Calculated results with some random noise added

Within approximate HSE06 hybrid DFT, a vacancy of Te next to interstitial H in ZnTe (F-43m) (remark: the host may rearrange around v_Te–H_i(-1); v_Te–H_i can rearrange into a lower defect; v_Te can rearrange into a lower defect) is found to have an E_bind (V_Te⁰ + H_i¹⁻ ⇌ (V_Te-H_i)¹⁻, energy released on pairing) of 1.55 eV.
An Al_Si-Y_Hf pair in tetragonal HfSiO4 (No. 141) was studied in approximate HSE06 hybrid DFT, where its E_bind (Al_Si⁰ + Y_Hf¹⁻ ⇌ (Al_Si-Y_Hf)¹⁻, energy released on pairing) equals 0.01 eV.
Al on Zr's site next to Al on Zr's site in monoclinic ZrO2 (P21/c) was studied in approximate HSE06 hybrid DFT, where its E_bind (Al_Zr¹⁻ + Al_Zr¹⁻ ⇌ (Al_Zr-Al_Zr)²⁻, energy released on pairing) equals 0.04 eV.
Within approximate HSE06 hybrid DFT, a Si_Al-Zn_Al pair in α-Al2O3 is found to have an E_bind (neutral defects, energy released on pairing) of 7.02 eV.
B on Ga's site next to In on Ga's site in zinc-blende GaAs (F-43m) was studied in approximate HSE06 hybrid DFT, where its E_bind (neutral defects, energy released on pairing) equals -0.03 eV.
A Nb_Ti-V_Sr pair in tetragonal SrTiO3 was studied in approximate HSE06 hybrid DFT (remark: sensitive to the host's soft mode; the perfect host can distort, which the reference lacks; the host may rearrange around Nb_Ti–v_Sr(+2); a lower state of Nb_Ti–v_Sr(+2) may be missing; the host may rearrange around v_Sr(0)), where its E_bind (Nb_Ti¹⁺ + V_Sr⁰ + h⁺ ⇌ (Nb_Ti-V_Sr)²⁺, energy released on pairing) equals 0.68 eV.
Within approximate HSE06 hybrid DFT, a V_O-H_i pair in hexagonal La2O3 (No. 164) (remark: the atom fills the vacancy) is found to have an E_bind (V_O²⁺ + H_i¹⁻ ⇌ (V_O-H_i)¹⁺, energy released on pairing) of 1.64 eV.
A C_O-Mg_Ga pair in monoclinic Ga2O3 was studied in approximate HSE06 hybrid DFT, where its E_bind (C_O⁰ + Mg_Ga¹⁻ ⇌ (C_O-Mg_Ga)¹⁻, energy released on pairing) equals -0.68 eV.
A C_O-Zr_Hf pair in monoclinic HfO2 was studied in approximate HSE06 hybrid DFT, where its E_bind (C_O¹⁺ + Zr_Hf⁰ ⇌ (C_O-Zr_Hf)¹⁺, energy released on pairing) equals 0.27 eV.
A Ga_Si-P_Si pair in diamond cubic Si (No. 227) was studied in approximate HSE06 hybrid DFT, where its E_bind (neutral defects, energy released on pairing) equals 2.2 eV.
Within approximate HSE06 hybrid DFT, B on Be's site next to Li on Be's site in wurtzite BeO (P63mc) is found to have an E_bind (neutral defects, energy released on pairing) of 7.6 eV.
N on Se's site next to O on Se's site in 2H-WSe2 (P63/mmc) was studied in approximate HSE06 hybrid DFT, where its E_bind (N_Se¹⁻ + O_Se⁰ ⇌ (N_Se-O_Se)¹⁻, energy released on pairing) equals -0.13 eV.